| Formula | Symmetry | Case | Functional | Remark | Result |
|---|---|---|---|---|---|
| Cu3MnF10 | Cmcm | F vacancy | ML-DD-RSH-CAM | further charges may be stable | ε(+/0) − Ev 3.46 eV |
| Ti3HgCdAlBC | R-3m | - | ML-DFT (PBEsol) | - | B0 124 GPa |
| tetragonal OPdPuTe₂ | P4/nmm, #129 | (113) surface plane | ML-r2SCAN meta-GGA | - | WF 4.61 eV |
| tetragonal O₂PtSb₂Sr₂Zn₂ | I4/mmm, #139 | (001) surface plane | ML-r2SCAN meta-GGA | - | WF 4.67 eV |
| rhombohedral PdRh₂Sn₄ | R-3m, #166 | - | ML-r2SCAN meta-GGA | - | heat of formation -0.43 eV/atom |
| monoclinic AlN₄Tl₃ | Pm, #6 | (11-1) surface plane | ML-r2SCAN meta-GGA | - | specific surface energy 0.86 J/m2 |
| tetragonal Ag₄Mg₅ | I4/mmm, #139 | V_{Mg}× center, Mg-rich limit | ML-r2SCAN meta-GGA | - | formation enthalpy 0.84 eV |
| Nd9Y3Np2O24 | P1 | - | ML-HSE06 hybrid DFT | 4f levels left out | predicted band gap 3.14 eV |
| KInTe₂ (100) covered by Sb₂Te₂Se (0001) | - | - | ML-r²SCAN+rVV10 with HSE06 band edges | - | valence band step from KInTe₂ to Sb₂Te₂Se 1.11 eV |
| monoclinic BBrCoO₆ | C2/m, #12 | - | ML-r2SCAN meta-GGA | - | effective mass of electrons 1.48 mₑ |
| tetragonal Al₃GaSb₄ | I-42m, #121 | - | ML-r²SCAN+rVV10 | - | directionally averaged lattice thermal conductivity κl at 300 K for a monoisotopic composition (Peierls–Boltzmann equation, r2SCAN) 43 W/(m·K) |
| glassy Ga₃₆In₁₈Ge₄₆ | - | - | ML-r²SCAN+rVV10 | a learned potential made the glass | dens. 5.83 g/cm^3 |